crystal  space group  method  result
tetragonal Ca21ZrB8  I41/amd  ML-r²SCAN  room-temperature resistivity 62 μΩ·cm
monoclinic KCuFe2S4  Cc  ML-r²SCAN  shear modulus G 14.5 GPa